Estimated by a model fitted to DFT

ML-estimated r2SCAN+rVV10 run on PrHg(100) (Pm3̄m)/Pa(110) (I4/mmm) interface finished: interfacial work of separation = 2.58 J/m2
ML-estimated r2SCAN+rVV10 run on Cu₃TaTe₄(100) (P4̄3m)/AgIn₅Se₈(001) (P4̄2m) interface finished: interfacial work of separation = 0.86 J/m2